Source of all values: a machine-learned model estimating the named method's output, not calculations or measurements. Some random noise has been added.

The ML-HSE06 value of the full dissociation energy (cost of separating the cluster into a vacancy and individual dopants, all neutral) for a complex of one vacancy and one Te and two Ga on adjoining lattice sites in germanium is 3.27 eV.
This section concerns B occupying one Ge site immediately neighbouring F substituting for Si in SiGe, ordered as zinc blende (the real alloy is random), whose pair binding strength (energy by which the neutral pair lies below its separate neutral constituents) in ML-HSE06 is 1.53 eV.
In ML-HSE06, the pair stabilization energy (energy saved by combining two neutral defects into a neutral complex) associated with Si (Fd-3m) containing Bi on the Si sublattice and the Hf_Si substitutional defect as nearest neighbours is 1.2 eV.
Property: total neutral-cluster binding energy; system: a vacancy whose nearest neighbours include one Te and three Ga in Si (Fd-3m); ML-HSE06 value: 6.6 eV.
Checked the ML-HSE06 pairing energy (isolated neutral defects minus neutral pair, positive if bound) for Cd occupying one Si site and one Mn atom in place of a host Si atom on neighbouring sites in SiGe, ordered as zinc blende (the real alloy is random) and got 0.5 eV.
The value we adopt for the ML-HSE06 interstitial-to-cluster binding energy of the complex formed when an extra Ta atom between lattice sites joins a monovacancy with four Bi substituted in its first shell in Ge (Fd-3m) (remark: all defects neutral) is 0.9 eV.
Density functional theory with ML-HSE06 puts the neutral-pair binding energy (positive when the pair is more stable than its separate neutral parts) for a pair of adjacent defects in germanium comprising the Ta_i defect and a substitutional Na atom at about 2.2 eV.
We consider Pd occupying one Ge site with the Fe interstitial as its nearest neighbour in SiGe (F-43m) (remark: all defects neutral), for which the ML-HSE06 binding energy is 1.4 eV.
With ML-HSE06, the pairwise binding energy for the nearest-neighbour configuration of the Y_Si substitutional defect and a single Ta interstitial in silicon (remark: all defects neutral) is 2.6 eV.
System: a single Ag atom replacing Ge in the first coordination shell of Pd substituting for Ge in germanium; functional: ML-HSE06; binding energy (drop in energy from two distant neutral defects to one neutral pair): about 0.3 eV.
Using ML-HSE06, we find that the total association energy (energy released when the vacancy and all dopants come together, all species neutral) for a complex of one vacancy and one Mg and three Sn on adjoining lattice sites in Si (Fd-3m) is 4.7 eV.
The predicted binding energy of the added interstitial for the vacancy-centred In2V cluster in silicon with a single Mo interstitial attached (remark: all defects neutral), using ML-HSE06, is 1.74 eV.
Density functional theory with ML-HSE06 puts the pairing energy (isolated neutral defects minus neutral pair, positive if bound) for an extra Co atom between lattice sites in the first coordination shell of an extra Mn atom between lattice sites in Ge at 1.2 eV.
In the ML-HSE06 description of silicon containing Pt at an interstitial site attached to the vacancy-dopant cluster Be2V, the sequential binding energy (energy with which the preformed neutral cluster holds one further neutral interstitial) is about 3.7 eV.
Based on ML-HSE06, the pair binding energy (energy of the isolated neutral defects minus that of the neutral pair) for a complex of one W atom in place of a host Ge atom and the Pt-on-Ge substitution at nearest-neighbour separation in germanium is estimated at 0.4 eV.
Result for interstitial Ag added to the vacancy-centred Al4V cluster in Si (Fd-3m), ML-HSE06 level, interstitial detachment energy (cost of moving the added interstitial far from the cluster, all species neutral): about 2.45 eV.
